Surrogate-model predictions

estimated r2SCAN+rVV10 run on ZrSi2-type HfGe2(021) on orthorhombic BaPd(111) finished: work of separation per unit area = 1.77 J m⁻²
estimated r2SCAN+rVV10 run on Ru(0001) on ReB2(10−10) (remark: this method has passed no lab check, and failed one on pairs that react) finished: interface separation energy = 5.26 J m⁻²
estimated r2SCAN+rVV10 run on cubic Ba3SnO(110) on rhombohedral KLaO2(10-14) (remark: this method failed a lab check: work of separation) finished: work of separation per unit area = 0.49 J m⁻²
estimated r2SCAN+rVV10 run on chalcopyrite AgAlTe2(101) on orthorhombic Ag3PS4(100) finished: work of separation per unit area = 0.83 J m⁻²
estimated r2SCAN+rVV10 run on tetragonal Mo5Si3(100) on body-centered tetragonal In(001) finished: work of separation per unit area = 2.48 J m⁻²
estimated r2SCAN+rVV10 run on orthorhombic AgCuS(010) on orthorhombic LaYO3(100) finished: work of separation per unit area = 0.77 J m⁻²
estimated r2SCAN+rVV10 run on cubic PbS(100) on orthorhombic InOF(101) finished: work of separation per unit area = 0.53 J m⁻²
estimated r2SCAN+rVV10 run on tetragonal TaP(101) on orthorhombic GeS(100) (remark: this method failed a lab check: work of separation) finished: work of separation per unit area = 0.88 J m⁻²
estimated r2SCAN+rVV10 run on delafossite PtCoO2(0001) on cubic Ge(110) (remark: this method failed a lab check: work of separation) finished: work of separation per unit area = 4.66 J m⁻²
estimated r2SCAN+rVV10 run on B2 HoRh(111) on rhombohedral LiCoO2(0001) (remark: this method failed a lab check: work of separation) finished: work of separation per unit area = 2.26 J m⁻²
estimated r2SCAN+rVV10 run on antiperovskite Ti3InN(110) on tetragonal Ta3B2(100) finished: work of separation per unit area = 4.57 J m⁻²
estimated r2SCAN+rVV10 run on Im-3m Li(110) on P4/mmm TiAlN2(001) [rock salt (100)] finished: work of separation per unit area = 1.45 J m⁻²
estimated r2SCAN+rVV10 run on P63/mcm Hf5Si3(0001) on Fm-3m Al(110) finished: work of separation per unit area = 3.39 J m⁻²
estimated r2SCAN+rVV10 run on hexagonal HfB2(0001) on tetragonal Zr2Si(101) finished: work of separation per unit area = 4.78 J m⁻²
estimated r2SCAN+rVV10 run on cubic TiN(100) on tetragonal Cu2ZnSiTe4(001) (remark: this method failed a lab check: work of separation) finished: work of separation per unit area = 1.01 J m⁻²
estimated r2SCAN+rVV10 run on tetragonal Mo3B2(100) on orthorhombic Pt2Ge3(100) finished: work of separation per unit area = 3.88 J m⁻²